Surrogate-model predictions

{"formula": "cubic NiMnSb(111) deposited on rhombohedral MoS2(0001)", "xc": "ML-r2SCAN+rVV10", "remark": "this method failed a lab check: work of separation", "W_sep [J/m^2]": 1.12}
{"formula": "cubic BaMoO3(111) deposited on tetragonal SnO2(101)", "xc": "ML-r2SCAN+rVV10", "remark": "this method failed a lab check: work of separation", "W_sep [J/m^2]": 3.91}
{"formula": "Fm-3m PaAs(100) on Fm-3m Au(110)", "xc": "ML-r2SCAN+rVV10", "W_sep [J/m^2]": 2.18}
{"formula": "Fm-3m Al(111) on I4/mcm Mo5Ge3(101)", "xc": "ML-r2SCAN+rVV10", "W_sep [J/m^2]": 2.97}
{"formula": "P-4m2 AlInAs2(100) [zincblende (110)] on I-42m Cu2CdGeTe4(001)", "xc": "ML-r2SCAN+rVV10", "W_sep [J/m^2]": 0.51}
{"formula": "trigonal Ti2O(01-11) deposited on half-Heusler LiAlGe(110)", "xc": "ML-r2SCAN+rVV10", "remark": "this method failed a lab check: work of separation", "W_sep [J/m^2]": 1.84}
{"formula": "orthorhombic Cu3Ge(001) deposited on rhombohedral RbHoS2(10-11)", "xc": "ML-r2SCAN+rVV10", "remark": "this method failed a lab check: work of separation", "W_sep [J/m^2]": 0.72}
{"formula": "bcc Ta(111) deposited on hexagonal La(0001)", "xc": "ML-r2SCAN+rVV10", "W_sep [J/m^2]": 3.06}